crystal  space group  system  method  migration barrier [eV]
CaCoO<sub>2</sub>  P4/mmm, tetragonal  calcium vacancy diffusion, ion charge: 2, path: the easiest  ML-HSE06 on a learned potential's paths  1.2
Li<sub>3</sub>Al<sub>16</sub>Rh<sub>3</sub>W<sub>7</sub>  P1, triclinic  diffusion of interstitial aluminum, path: the easiest  ML-r2SCAN on a learned potential's paths  0.6
LaVO<sub>4</sub>  I4<sub>1</sub>/a, tetragonal  lanthanum vacancy diffusion, ion charge: 3, path: the easiest  ML-HSE06 on a learned potential's paths  2.4
YAsO<sub>4</sub>  I4<sub>1</sub>/amd, tetragonal  yttrium vacancy diffusion, ion charge: 3, path: the easiest  ML-HSE06 on a learned potential's paths  2.4
Ba<sub>3</sub>Pt<sub>4</sub>Bi<sub>4</sub>  I4/mcm, tetragonal  diffusion of interstitial platinum, path: the easiest  ML-r2SCAN on a learned potential's paths  0.7
CdSb-type ZnAs  -  diffusion of interstitial arsenic, ion charge: 2, path: the easiest  ML-r2SCAN+rVV10 on a learned potential's paths  0.5
CaSc<sub>2</sub>  P6<sub>3</sub>/mmc, hexagonal  scandium vacancy diffusion, path: the easiest  ML-r2SCAN on a learned potential's paths  0.6
ZnBe<sub>3</sub>O<sub>4</sub>  R3m, rhombohedral  zinc vacancy diffusion, ion charge: 2, path: the easiest  ML-HSE06 on a learned potential's paths  0.8